Machine-learning estimates, not calculations

ML-estimated HSE06 run on polar orthorhombic HfO2, Be_Hf-Ta_Hf pair (remark: shallow levels aren't counted) finished: -3/-5 thermodynamic level (from VBM) = 5.53 eV
estimated HSE06 run on alpha-Al2O3 (R-3c), Nb replacing an Al atom paired with a H interstitial (remark: shallow levels aren't counted) finished: transition level for +3/+2 relative to the VBM = 3.37 eV
ML-HSE06 run on 3C-SiC (F-43m), nearest-neighbor pair of a Be_Si substitution and substitutional boron on the carbon sublattice (remark: shallow levels aren't counted) finished: (+2/0) level measured from the valence band maximum = 0.46 eV